Estimates, from a fitted model

For each compound: ML-estimated characteristic Debye temperature [kelvins]; ML-estimated heat conductivity [W/(m K)]; ML-estimated melting temperature T_m [kelvin]
TaB4S, 635, 32, 2392
Ba0.85Ir3.9Au0.1As12, 301, 4.3, 1625
P2Ni3S8, 256, 3.5, 1051
LaPPd (P6_3/mmc), 280, 3.4, 1709
Fe2.64Sn0.1Ge0.9Te2, 218, 4.1, 1111
NbOs2, 354, 17, 2753
Sr2FeZn2As2O2, 257, 2.2, 1529
DyGa5Co, 371, 37, 1299
YbIn8Fe4, 250, 8, 1117
GdNbTi, 223, 11, 1540
La6ZnGd15 (Imm2), 163, 4.6, 1232
MnBiSe, 152, 1.4, 1038
GdIr3, 201, 11, 2181
La0.2Gd0.8, 164, 6.9, 1365
S2Cl, 170, 2.1, 297
CeNa2Ge4 (Ima2), 245, 1.8, 1026
In2Os, 289, 7.6, 1511
YBiTeSeS, 188, 0.76, 1319
PrMgIn, 269, 2.2, 1280
Co0.5Ni1.5TiO4, 560, 3.8, 1825
Ga1.6Pb0.4Pd, 254, 25, 935
BaAg2O2, 202, 1.1, 1410
Rb3In20Si14, 227, 9, 778
CrMnFeCuNi, 396, 18, 1309